compound, theory, result
Fm-3m RbCl(100) on I41/amd HfSiO4(100), ML-r²SCAN+rVV10 with HSE06 band edges, valence band offset (RbCl relative to HfSiO4) 0.56 eV
cubic K2Se(110)/monoclinic Ga2O3(100) heterojunction, ML-r²SCAN+rVV10 with HSE06 band edges, valence band offset (K2Se relative to Ga2O3) 2.14 eV